crystal  space group  method  spin polarization of the current [%]
HfNbNi₆  C2/m  ML-r2SCAN  5
Bi₂CrSe₄  C2/m  ML-r2SCAN+rVV10  97
Fe4GaGeC2  P-6m2  ML-r2SCAN  19
TiNi12Ga3  P4/mmm  ML-r2SCAN  7